Task: estimate the ML-r2SCAN meta-GGA result for amorphous Fe92Ta8 (remark: a learned potential made the glass; the modulus is about 15% above a fully relaxed glass's).
Answer: Young's modulus 150 GPa